# Machine-learning estimates for real and hypothetical materials

Lu3TaO7 [C2221, No. 20] by ML-DFT (r2SCAN) -> integrated intensity of the strongest infrared absorption band 1551 km/mol
K3Cd2IrO6 [C2/m, No. 12] by ML-DFT (r2SCAN) -> elastic stiffness constant C66 41.9 GPa
ScAl7N8 [Cm] by ML-r2SCAN+rVV10 -> DOS effective mass md* of the conduction band 0.37 mₑ
Ag3As9H3C17N3 [I4/mmm, No. 139] by ML-r2SCAN+rVV10 -> elastic stiffness constant C33 119 GPa
Ti2CrAl3 [P63/mmc, No. 194] by ML-DFT (r2SCAN) -> A^U 0.043
SnV2O5 [Cmcm, No. 63] by ML-r2SCAN+U -> VB1–VB2 splitting in the spin channel of the VBM 0.007 eV
SrFe3Co4Ge6SbO24 [P2/m] by ML-r2SCAN+U -> mean phonon frequency 382 cm^-1
La2Y3Al3Ag24Sn6 [I-4m2, No. 119] by ML-DFT (r2SCAN) -> elastic stiffness constant C66 31.2 GPa
C17H22P2O2 [P1, No. 1] by ML-r2SCAN+rVV10 -> elastic stiffness constant C66 5.0 GPa
CsSnIO6 [P6322] by ML-DFT (r2SCAN) -> highest LO phonon frequency at Γ 715 cm^-1
Fr2LiYBr6 [Fm-3m, No. 225] by ML-r2SCAN+rVV10 -> DOS effective mass md* of the conduction band 5.1 mₑ
CuSnO3 [Ibca, No. 73] by ML-DD-r2SCANH with spin-orbit coupling -> bandgap difference (lowest direct − fundamental, DD-r2SCANH) 0.031 eV
delafossite PtCoO2(0001) covered by cubic LaPt2(111) by ML-r2SCAN+rVV10 -> contact potential difference V_CPD -2.18 eV
HfTa2Ru [Immm, No. 71] by ML-DFT (r2SCAN) -> absorption cross section per unit volume of a small sphere in water from 700 to 1350 nm 4.00 μm²/μm³
K6CdPt(HSO3)2(SO3)2N4 [P1, No. 1] by ML-DFT (r2SCAN) -> predicted smallest direct gap 3.24 eV
Zn2Sn2As3P [C2, No. 5] by ML-r2SCAN+rVV10 and r2SCAN -> effective d33 along the optimum direction 0.9 pC/N
Mg3La3(BO3)5 [P63mc, No. 186] by ML-DFT (r2SCAN) -> maximum shear piezoelectric response d_shear 1.12 pC/N
CsTlSiAg2Te4 [C2, No. 5] by ML-r2SCAN+rVV10 and r2SCAN -> max. e31,f (clamped film) 0.42 C/m²
(NH4)6Zn6RuF21 [R-3, No. 148] by ML-r2SCAN+rVV10 -> crystal density 3.37 g/cm3
Lu2Al3Co6B12Ru [Pbam] by ML-DFT (r2SCAN) -> absorption cross section per unit volume of a small sphere in water from 400 to 700 nm 13.9 μm²/μm³
Y4SnTe5 [I4/m, No. 87] by ML-r2SCAN+rVV10 -> wavelength of the reflectance dip 598 nm
Y2Mg [I4/mmm, No. 139] by ML-DFT (r2SCAN) -> interband imaginary permittivity ε″ at 0.75 eV 34.5
La3YPd12 [P4/mmm, No. 123] by ML-DFT (r2SCAN) -> interband imaginary permittivity ε″ at 2 eV 16.2
body-centered cubic W(100) covered by t-ZrO2(001) by ML-r2SCAN+rVV10 -> shortest interfacial contact distance 1.99 Å